Properties predicted by machine learning for real and hypothetical materials.

A (100) slab of Li2Ag4P6O18·2H2O [P-1, no. 2] (from the bulk band edges) was studied in ML-hybrid DFT (HSE06), where its ionization potential equals 7.14 eV.

Within ML-RPBE, the (10-14) surface of Sr2ZnAu3 [P63/mmc] is found to have an adsorption energy of H by RPBE of -0.08 eV.

Within ML-hybrid DFT (HSE06), InScBa2S5 [Cmc2_1, no. 36] is found to have an electronic permittivity of 5.33.

Sr2Pd3Ge5 [Ibam] was studied in ML-DFT (r2SCAN), where its formation energy equals -0.65 eV per atom.

ordered Mg0.25Cd0.5Zn0.25O [P-1, no. 2] was studied in ML-r²SCAN+rVV10, where its shear modulus equals 28.9 GPa.

Within ML-r²SCAN with hybrid band edges, a B0.7Ca0.3O1.35/4H-SiC stack (remark: a learned potential made the glass; this method failed a lab check) is found to have an electron barrier of 1.95 eV.

Within ML-hybrid DFT (HSE06), a (001) slab of Fe4KSi3O12 [P-1, no. 2] (from the bulk band edges) is found to have an ionization potential of 4.87 eV.

a film of ScSe (100) [Fm-3m] on AuI (001) [P4_2/ncm] was studied in ML-r²SCAN+rVV10 with HSE06 band edges (remark: this method failed a lab check), where its electron barrier equals 0.72 eV.

Within ML-DFT-PBEsol, CuGa3AlTi6Mg3 [P-1, no. 2] is found to have a formation energy of -0.23 eV per atom.

Within ML-r²SCAN with HSE06 band edges, Zr_Sc in WSc2O6 [P4_2/mnm, no. 136] (remark: further charges may be stable) is found to have a transition level above valence band (+1/0) of 3.16 eV.

Cd_i in tetragonal NbDyO4 was studied in an ML model of the study of a defect (r²SCAN, against HSE06's band edges) (remark: further charges may be stable), where its defect's formation energy in mid-gap, under the growth that favours it equals 2.92 eV.

C on S's site in Fe5Te4S [Imm2] was studied in ML-hybrid DFT (HSE06) (remark: further charges may be stable), where its transition level above valence band (0/-1) equals 0.48 eV.

Within ML-r²SCAN+rVV10, a-Si0.54Ba0.43Al0.03OxNy (N/(N+O) = 0.39) (remark: a learned potential made the glass) is found to have a density of 4.26 g/cm³.

Within ML-r²SCAN+rVV10, R-3 CaSnF6(01-12) on P63mc InN(11-20) (remark: this method failed a lab check) is found to have a work of separation of 1.03 J/m².

Within ML-r²SCAN+rVV10, a-Si0.77Ba0.23OxNy (N/(N+O) = 0.52) (remark: a learned potential made the glass) is found to have a Young's modulus of 100 GPa.

a-Al24Ge13S63 was studied in ML-hybrid DFT (HSE06) (remark: a learned potential made the glass), where its predicted gap without tail states equals 3.27 eV.